README: all listed values are machine-learned estimates of what the stated method would give and should not be cited as calculations or measurements. Some random noise has been added.

Going by estimated HSE06, the binding energy E<sub>b</sub> (positive if bound) for neutral defects for S on O's site next to Sr on Sc's site in cubic Sc2O3 (Ia-3) should be about 0.6 eV.
In this work, the interstitial binding energy (relative to the existing neutral cluster and a distant neutral interstitial, positive if bound) for the molybdenum interstitial attached to a vacancy decorated with three In on adjacent substitutional sites in α-germanium at the estimated HSE06 level is about 1.97 eV.
System: the W(110)/bixbyite-type Sc<sub>2</sub>O<sub>3</sub>(110) boundary decorated with 5.9e14 atoms/cm² of titanium (remark: not checked against measurements); functional: estimated r²SCAN; impurity-modified work of separation: about 2.4 J/m2.
Here the binding energy (positive if they attract) (between neutral defects) for platinum at an interstitial site paired with zinc at an interstitial site in anatase (TiO2) is given by estimated HSE06 as 0.6 eV.
When the Al<sub>3</sub>Sc(111)/B-terminated aluminium diboride-type VB<sub>2</sub>(0001) interface after the addition of silicon at a dose of 1.1e15 cm^-2 (remark: not checked against measurements) is treated with estimated r²SCAN, the work of separation is about 1.5 J/m2.
